## ZrZn<sub>2</sub> (100) surface (Fd-3m)
an ML model of the study of adsorption in HSE06 (starting from r²SCAN's structures) results
OH adsorption energy (HSE06): -1.75 eV

## YSc<sub>2</sub>In<sub>3</sub>Se<sub>6</sub> (C2/m), Ti replacing Sc
ML-HSE06 hybrid DFT results
remark: further charges may be stable
donor level (+/0) above E<sub>v</sub>: 0.01 eV

## Zn<sub>2</sub>GaGe (110) surface (Fm-3m)
ML-BEEF-vdW, on RPBE's structures results
ΔE_CO* (BEEF-vdW): -0.13 eV

## Sn-Ga-O glass (cation ratio Sn:Ga = 77:23)
ML-r²SCAN+rVV10 results
remark: a learned potential made the glass
mass per unit volume: 6.37 g/cm3

## Zn<sub>6</sub>In<sub>2</sub>SeS<sub>8</sub> (P2<sub>1</sub>)
ML-HSE06 hybrid DFT results
ε<sub>∞</sub>: 5.36

## Re<sub>17</sub>Fe<sub>12</sub> (I-43m)
ML-r2SCAN meta-GGA results
plasma frequency: 1.85 eV

## ordered Zn<sub>0.5</sub>Cd<sub>0.5</sub>Te (Pmn2<sub>1</sub>), Rh replacing Cd
ML-r²SCAN+rVV10 with HSE06 band edges results
remark: further charges may be stable
acceptor ionization energy (0/-): 1.04 eV

## Mg2Cu3Ga (P4132), (211) surface
ML-r2SCAN meta-GGA results
workfunction: 4.05 eV

## Fe<sub>6</sub>Sb<sub>6</sub>O<sub>17</sub> (P-4), O vacancy diffusion, ion charge: 2, path: the easiest
ML-HSE06 on a learned potential's paths results
migration energy barrier: 0.69 eV

## Sc3CoC4 on Si(111)
ML-r²SCAN with HSE06 band edges results
remark: this method failed a lab check
Φ<sub>Bn</sub>: 0.37 eV

## Y<sub>2</sub>W<sub>2</sub>SO<sub>9</sub> (010) surface (P2/c)
ML-r2SCAN meta-GGA results
E<sub>surf</sub>: 0.49 J/m^2

## ZrBe<sub>2</sub> (P6<sub>3</sub>/mmc)
ML-r2SCAN meta-GGA results
B<sub>0</sub>: 115 GPa

## W-H glass (24 at.% H, balance W, 1.947 g/cc)
ML-r²SCAN+rVV10 results
remark: a learned potential made the glass
energy of formation ΔE<sub>f</sub>: 0.42 eV atom⁻¹

## LaPd<sub>2</sub>SbGa (101) surface (P4/nmm)
ML-r2SCAN meta-GGA results
workfunction: 3.20 eV

## film of R-3m Sb(0001) on Pnma BaSi<sub>2</sub>O<sub>5</sub>(100)
ML-r²SCAN+rVV10 with HSE06 band edges results
remark: this method failed a lab check
Φ<sub>Bn</sub>: 4.50 eV

## Fm-3m K<sub>2</sub>SiF<sub>6</sub>(111)/Pnma LaFeO<sub>3</sub>(110) heterostructure
ML-r²SCAN+rVV10 with HSE06 band edges results
valence band offset E<sub>v</sub>(K<sub>2</sub>SiF<sub>6</sub>) − E<sub>v</sub>(LaFeO<sub>3</sub>): -4.53 eV